These calculated values have been blurred a little, so none is exact.

Approximate r²SCAN | Br (interstitial) at the boundary between the Si0.5Ge0.5 layer and the underlying Ge(001) (areal density 1.55 × 10¹⁴ cm⁻²) (remark: the alloy is an ordered stand-in) | E(impurity at interface) − E(impurity in bulk Ge) | about -0.08 eV
For the segregation energy from bulk Si0.25Ge0.75 for Ge on (001)-oriented Si0.25Ge0.75 with In occupying Ge or Si lattice sites at the interface (areal density 0.79 × 10¹⁴ cm⁻²) (remark: the alloy is an ordered stand-in), the approximate r²SCAN value is -0.08 eV.
The segregation energy from bulk AlAs that approximate HSE06 assigns to Ge incorporated on Al or Ga sites at the AlAs/GaAs(001) heterojunction interface (areal density 1.56 × 10¹⁴ cm⁻²) is -0.02 eV.
With approximate r²SCAN, the segregation energy from bulk In0.5Ga0.5P for N incorporated on As or P sites at the In0.5Ga0.5P/GaAs(001) heterojunction interface (areal density 0.78 × 10¹⁴ cm⁻²) is about -0.01 eV.
Within the approximate r²SCAN approximation, the E(impurity at interface) − E(impurity in bulk Si) for tellurium substituted for germanium or silicon at the interface of Ge grown on Si(001) (areal density 0.84 × 10¹⁴ cm⁻²) takes the value about 0.04 eV.
The approximate HSE06 data give the segregation energy from bulk GaN for substitutional S on the N site at the In0.25Ga0.75N/GaN(0001) interface (areal density 2.85 × 10¹⁴ cm⁻²) as -0.45 eV.
For reference, the approximate r²SCAN E(impurity at interface) − E(impurity in bulk Si) for Pb in place of Ge or Si at the interface of Si on Si0.75Ge0.25(001) (1.66×10¹⁴ per cm²) (remark: the alloy is an ordered stand-in) is 0.00 eV.
Our approximate r²SCAN estimate of the segregation energy from bulk Si0.75Ge0.25 for Al in place of Ge or Si at the interface of Si0.75Ge0.25 on Si(001) (1.69×10¹⁴ per cm²) (remark: the alloy is an ordered stand-in) is 0.02 eV.
Checked the approximate HSE06 segregation energy from bulk Si0.75Ge0.25 for Ga in place of Ge or Si at the interface of Si0.75Ge0.25 on Si(001) (1.69×10¹⁴ per cm²) (remark: the alloy is an ordered stand-in) and got -0.03 eV.
Applied to Cu (interstitial) at the boundary between the Si0.75Ge0.25 layer and the underlying Si(110) (areal density 0.6 × 10¹⁴ cm⁻²) (remark: the alloy is an ordered stand-in), approximate r²SCAN gives the E(impurity at interface) − E(impurity in bulk Si) as 0.00 eV.
The approximate r²SCAN prediction for the E(impurity at interface) − E(impurity in bulk Si) of S in place of Si at the interface of GaP on Si(001) (1.69×10¹⁴ per cm²) is -0.33 eV.
Note on F as an interstitial at the interface of Al0.5Ga0.5As on GaAs(001) (1.56×10¹⁴ per cm²): segregation energy from bulk Al0.5Ga0.5As with approximate HSE06 is -0.10 eV.
For reference, the approximate r²SCAN segregation energy from bulk GaN for substitutional O on the N site at the AlN/GaN(0001) interface (areal density 0.71 × 10¹⁴ cm⁻²) is about 0.28 eV.
Our approximate r²SCAN estimate of the segregation energy from bulk Al0.25Ga0.75As for substitutional C on the As site at the Al0.25Ga0.75As/GaAs(001) interface (areal density 1.56 × 10¹⁴ cm⁻²) is about 0.0 eV.
For reference, the approximate r²SCAN segregation energy from bulk Si0.25Ge0.75 for Ge on (001)-oriented Si0.25Ge0.75 with C occupying Ge or Si lattice sites at the interface (areal density 1.59 × 10¹⁴ cm⁻²) (remark: the alloy is an ordered stand-in) is 0.0 eV.
If approximate HSE06 is used for O as an interstitial at the interface of Si0.5Ge0.5 on Si(001) (1.69×10¹⁴ per cm²) (remark: the alloy is an ordered stand-in), the resulting E(impurity at interface) − E(impurity in bulk Si) is about -0.07 eV.
The approximate r²SCAN E(impurity at interface) − E(impurity in bulk Ge) for B in place of Ge or Si at the interface of Ge on Si(001) (1.69×10¹⁴ per cm²) is about 0.1 eV.
